Machine-learning estimates, not calculations

ML-predicted r2SCAN+rVV10 run on cubic HoTl(110) with a hexagonal LaGa2(0001) overlayer finished: work of separation W_sep = 2.2 J m-2
ML-predicted r2SCAN+rVV10 run on P4/mmm NbRu(101) on I4/mmm TiGa3(001) finished: work of separation W_sep = 3.85 J m-2
ML-predicted r2SCAN+rVV10 run on cubic indium antimonide (100) with a trigonal AgScSe2(0001) overlayer finished: work of separation W_sep = 1.13 J m-2
ML-predicted r2SCAN+rVV10 run on WC-type molybdenum phosphide (0001) with a cubic LaRh2(111) overlayer finished: work of separation W_sep = 3.57 J m-2
ML-predicted r2SCAN+rVV10 run on tetragonal zinc fluoride (101) with a hexagonal magnesium(0001) overlayer (remark: this method failed a lab check: work of separation) finished: work of separation W_sep = 1.91 J m-2
ML-predicted r2SCAN+rVV10 run on rhodium(111) on top of yttrium monosilicide (010) (CrB type) (remark: this method has passed no lab check, and failed one on pairs that react) finished: work of separation W_sep = 3.48 J m-2
ML-predicted r2SCAN+rVV10 run on indium monoselenide (0001) (P-6m2) with an α-Pt2Si(101) overlayer (remark: this method failed a lab check: work of separation) finished: work of separation W_sep = 0.96 J m-2
ML-predicted r2SCAN+rVV10 run on cubic cesium hexachloroplumbate(IV) (111) with a 1T'-MoTe2(001) overlayer (remark: this method failed a lab check: work of separation) finished: work of separation W_sep = 0.24 J m-2
ML-predicted r2SCAN+rVV10 run on trigonal Co2AlSi2(11-20) with a cubic HfW2(111) overlayer finished: work of separation W_sep = 4.6 J m-2
ML-predicted r2SCAN+rVV10 run on I4/m Nb5Se4(110) on P4/nmm InBi(001) finished: work of separation W_sep = 0.58 J m-2
ML-predicted r2SCAN+rVV10 run on I4/mmm WSi2(001) on P6222 NbSi2(10-10) finished: work of separation W_sep = 3.41 J m-2
ML-predicted r2SCAN+rVV10 run on tetragonal niobium arsenide (103) with a FeB-type zirconium monogermanide (110) overlayer finished: work of separation W_sep = 2.17 J m-2